crystal	space group	theory	result
Al4Pt3CoY2	P-4m2	ML-r2SCAN	ε_2^inter(1.5 eV) 23
Co2TiSP	Cmcm	ML-r2SCAN	universal anisotropy index A^U 0.25